# Properties predicted by machine learning for materials that may not exist (not calculations)

formula  symmetry  case  functional  remark  result
Fm-3m Ca(111) on I-42d ZnGeAs2(110)  -  -  ML-r2SCAN+rVV10 with HSE06 band edges  this method failed a lab check  Schottky barrier Φn 0.39 eV
Co3O2H4  Pm  -  ML-hybrid DFT (HSE06)  -  predicted Eg 2.42 eV
Hf impurity in Cu at T = 400 K  -  -  ML-DFT (r2SCAN)  -  Gibbs free energy of grain boundary segregation -0.88 eV
MgBe4Se5  I-4m2  beryllium vacancy diffusion, ion charge: 2, path: the easiest  ML-HSE06 on a learned potential's paths  -  barrier height for migration 1.25 eV
cadmium(II) telluride  P6422  neutral vacancy on the tellurium sublattice (V(Te)), Te-rich growth conditions  ML-r2SCAN+rVV10  -  formation energy 2.27 eV
K4GeSe4  P21  interstitial germanium (Ge(i)), under the most favorable growth conditions for the defect  ML-r2SCAN+rVV10 with HSE06 band edges  further charges may be stable  defect formation energy at mid-gap 1.81 eV
glassy As29Sb28Te43  -  -  ML-r2SCAN with HSE06's shift  a learned potential made the glass; this method failed a lab check  predicted E_Tauc 0.58 eV
glassy Hf0.61Al0.39OxNy (N/(N+O) = 0.29)  -  -  ML-DFT (r2SCAN)  a learned potential made the glass  static dielectric constant 17.5
scandium orthotantalate  I41/amd  neutral vacancy on the scandium sublattice (V(Sc)), Sc-rich growth conditions  ML-DFT (r2SCAN)  -  formation energy 14.61 eV
In0.1875Ga0.8125As/In0.625Al0.375As on GaAs(110)  -  -  ML-HSE06 + SOC  this method failed a lab check  ΔEc (In0.625Al0.375As relative to In0.1875Ga0.8125As) 0.06 eV
Li8HfRuPt2O12  C2  vacancy on the lithium sublattice (V(Li))  ML-PBE0  further charges may be stable  (0/-1) thermodynamic transition level above the valence band edge 0.67 eV
Li2Ti3Pd2AgIn3(114)  I-4m2  -  ML-DFT (r2SCAN)  -  surface energy γ 1.48 J/m^2
CsCeTeSe  P-3m1  neutral Ce vacancy, Ce-rich  ML-r2SCAN+rVV10  -  formation energy 5.26 eV
cadmium(II) sulfide  Fm-3m  tin-on-cadmium substitution (Sn(Cd))  ML-hybrid DFT (HSE06)  further charges may be stable  (+1/0) thermodynamic transition level above the valence band edge 1.14 eV
Hg0.0625Zn0.9375Se0.5Te0.5/Hg0.25Mg0.75S0.9375Te0.0625 heterojunction on In0.0625Al0.9375P(001)  -  -  ML-HSE06 + SOC  this method failed a lab check  ΔEv (Hg0.0625Zn0.9375Se0.5Te0.5 relative to Hg0.25Mg0.75S0.9375Te0.0625) 1.32 eV
Rb2N2Cl  C2/m  -  ML-DFT (r2SCAN)  -  Drude plasma frequency 1.31 eV
ScSiBO5  P21/c  (010) surface, from the bulk band edges  ML-DFT (r2SCAN)  -  E_vac − E_VBM 8.21 eV
ordered Mg0.25Cd0.75S  P-43m  antisite sulfur on the cadmium sublattice (S(Cd))  ML-r2SCAN+rVV10 with HSE06 band edges  further charges may be stable  (+1/0) thermodynamic transition level above the valence band edge 0.88 eV
BTaO4  P2/c  -  ML-hybrid DFT (HSE06)  -  static dielectric constant ε0 15.7
DyGaAs2  C2221  -  ML-DFT (r2SCAN)  -  electrical resistivity at 300 K 44.3 μΩ-cm
CuRu3(211)  Pm-3m  -  ML-RPBE  -  RPBE-calculated adsorption energy E_ads for OH -0.15 eV
Zr2VB2  P4/mbm  -  ML-DFT (r2SCAN)  -  predicted Eg 0.00 eV
SiC  R3m  H on C's site, in the growth that favours it most  ML-r2SCAN with HSE06 band edges  further charges may be stable  defect formation energy at mid-gap 1.83 eV
InP/In0.1875Al0.0625Ga0.75As0.5Sb0.5 heterojunction on In0.125Ga0.875As(001)  -  -  ML-HSE06 + SOC  this method failed a lab check  ΔEc (In0.1875Al0.0625Ga0.75As0.5Sb0.5 relative to InP) 0.26 eV
monolayer MoS2 on Zn(0001)  -  -  ML-r2SCAN+rVV10 with HSE06 band edges  this method failed a lab check  Schottky barrier Φn 0.37 eV
Zn0.125Cd0.875S/In0.1875Al0.75Ga0.0625As0.875Sb0.125 heterojunction on Cd0.5625Mg0.4375S(001)  -  -  ML-HSE06 + SOC  this method failed a lab check  ΔEc (In0.1875Al0.75Ga0.0625As0.875Sb0.125 relative to Zn0.125Cd0.875S) 0.91 eV
CaBeSi2Sb4(100)  I-4  -  ML-RPBE  -  RPBE adsorption energy of H 0.02 eV
BaLa3As3S  Cmcm  -  ML-hybrid DFT (HSE06)  -  predicted Eg 0.28 eV
tetragonal CaMoO4(101)/trigonal Sm2O2S(01-11) heterojunction  -  -  ML-r2SCAN+rVV10 with HSE06 band edges  4f levels left out  ΔEv (CaMoO4 relative to Sm2O2S) -2.11 eV
glassy Si0.79B0.14Ge0.07O1.93  -  -  ML-r2SCAN with HSE06's shift  a learned potential made the glass; this method failed a lab check  predicted E_Tauc 6.91 eV
ZnTe(110) covered by YZn3  -  -  ML-DFT (r2SCAN)  -  energy per unit interface area 0.19 J/m^2
tetragonal Zn3P2(001)/cubic ScPtSb(100) interface  -  -  ML-r2SCAN+rVV10  this method failed a lab check  ideal work of separation (W_sep) 1.30 J/m^2